Approximate values: calculated results with some random noise added.

System: a largely disordered Pb3Mg gate electrode on amorphous Al2O3, with 2 O/nm² at the interface (remark: a learned potential made the glass); functional: approximate DFT (r2SCAN); unrelaxed W_sep: 1.53 J m⁻².
The approximate r2SCAN (VASP, relaxed) electron barrier height shift for Ga substituting for Si in the amorphous Ti0.50(Si,Ge)0.50 film of a contact to Si0.5Ge0.5 (sample 7, site 11, 7 Ti and 2 Si neighbors) is -0.07 eV.
When the Ge/Si(110) heterojunction with C on an interfacial Ge or Si site (at a coverage of 1.59 × 10¹⁴ atoms cm⁻²) is treated with approximate DFT (r2SCAN), the E(impurity in Ge) − E(impurity in Si) is 0.32 eV.
Density functional theory with approximate PBE0 puts the ε(−/2−) − Ev for Mg on Hf's site next to Ta on Hf's site in HfO2 (Pca21) at about 4.78 eV.
In the case of a PtTeSe/Bi2Te2Se van der Waals heterostructure (remark: this method failed a lab check: barrier for holes), the VBM of Bi2Te2Se relative to PtTeSe from approximate r2SCAN+rVV10 with HSE06 band edges is about -0.21 eV.
For rhombohedral CaSnO3(01-12) contacted by hexagonal Sc5Ge3(10-10) (remark: this method failed a lab check: a barrier's change between two metals on one substrate), the Schottky barrier to the valence band expected from approximate r2SCAN+rVV10 with HSE06 band edges is about 4.4 eV.
In the approximate r2SCAN+rVV10 with HSE06 band edges description of WTeSe on HfS2, the CBM of WTeSe relative to HfS2 is about 1.15 eV.
For V_O in beta-gallium oxide (C2/m, No. 12), we find the approximate hybrid DFT (HSE06) Ec − ε(2+/0) to be 1.56 eV.
Approximate hybrid DFT (HSE06) predicts the Ec − ε(0/−) for the (La_Hf + V_O) complex in ordered Hf0.5Zr0.5O2 (Pc, No. 7, compositionally ordered alloy) to be about 1.22 eV.
The approximate PBE0 ε(−/2−) − Ev for the (Ga_Sn + Zn_Sn) complex in rutile tin dioxide (remark: the host may rearrange around Ga_Sn–Zn_Sn(-1)) is 2.3 eV.
Applied to the (Cu_Zn + Li_i) complex in zinc oxide, approximate hybrid DFT (HSE06) gives the complex binding energy (energy cost of separating the pair) for Cu_Zn^0 + Li_i^+ → (Cu_Zn-Li_i)^+ as 0.40 eV.
The approximate r2SCAN (VASP, relaxed) prediction for the electron barrier height shift of Sn_Si in the film at the a-Ti0.50Si0.50/Si interface (sample 7, site 11, neighbors: 7 Ti, 2 Si) is 0.01 eV.
Note on V_Hf in polar orthorhombic hafnium oxide (Pca21, No. 29) (remark: the host may rearrange around v_Hf(-1); v_Hf can rearrange into a lower defect): ε(−/2−) − Ev with approximate hybrid DFT (HSE06) is 2.36 eV.
